Machine-learning estimates, not calculations

ML-HSE06 run on zinc-blende CSi, Vac_Si-Cl_C complex finished: binding energy (positive if they attract) (Cl_C(+3) + v_Si(-1) → Cl_C–v_Si(+2)) = 4.39 eV